We used a machine-learned model to estimate what the named method would give for every value below; these are not calculations or measurements. Some random noise has been added.

Next is Bi occupying one Si site at the interface between Bi and Si(001) (remark: an idealized interface), where surrogate r2SCAN puts the best-site segregation energy (interface minus semiconductor interior) at -1.4 eV.
System: the TiN(001)/rutile-type OsO2(110) interface after the addition of S impurities at 7.5e14 cm⁻² (remark: this method has passed no lab check, and failed one on pairs that react); functional: surrogate r2SCAN+rVV10; interfacial work of separation (both surfaces relaxed, impurity retained by the one that binds it more strongly): 2.3 J/m².
In the case of interstitial N and interstitial vanadium side by side in SiGe (F-43m) (remark: all defects neutral), the defect-pair binding energy from surrogate HSE06 is 2.1 eV.
In this work, the work of separation after relaxation for Al(111)/β-silicon nitride-type Si3N4(10-10) with 3/4 ML of O between film and substrate (remark: not checked against measurements) at the surrogate r2SCAN level is 3.5 J/m2.
In the surrogate r2SCAN description of the Sb(0001)/MoO2(010) (tugarinovite structure) junction incorporating S impurities at 1.3e15 cm⁻² (remark: not checked against measurements), the relaxed film-substrate work of separation is 0.1 J/m².
